Q: What does ML-r²SCAN+U shifted to the HSE06 gap give for Ra2PuO2(PO4)2 in C2/m?
A: The η_max of an ideal 0.5 μm thick solar cell (direct transitions only) is 1.0 %.

Task: estimate the ML-r²SCAN shifted to the HSE06 gap result for Cs4Na6Np3IrO16 in I4/mmm.
Answer: η_max of an ideal 0.5 μm thick solar cell (direct transitions only) 6.1 %

Task: estimate the ML-r²SCAN+U shifted to the HSE06 gap result for RbWH6 in P-1.
Answer: η_max of an ideal 0.5 μm thick solar cell (direct transitions only) 12.5 %

Task: estimate the ML-r²SCAN+rVV10 shifted to the HSE06 gap result for Rb3DyAg2Sb2 in Pm.
Answer: η_max of an ideal 0.5 μm thick solar cell (direct transitions only) 21.8 %

Q: What does ML-r²SCAN+rVV10 shifted to the HSE06 gap give for PbTlClF2 in P21/m?
A: The η_max of an ideal 0.5 μm thick solar cell (direct transitions only) is 0.0 %.

Q: What does ML-r²SCAN shifted to the HSE06 gap give for Sm(SbO3)3 in P21/c?
A: The η_max of an ideal 0.5 μm thick solar cell (direct transitions only) is 0.1 %.

Q: What does ML-r²SCAN+rVV10 shifted to the HSE06 gap give for Cu2FeSnTe4 in I-42m?
A: The η_max of an ideal 0.5 μm thick solar cell (direct transitions only) is 21.3 %.

Task: estimate the ML-r²SCAN+rVV10 shifted to the HSE06 gap result for Cs5SnP3 in Pnma.
Answer: η_max of an ideal 0.5 μm thick solar cell (direct transitions only) 24.5 %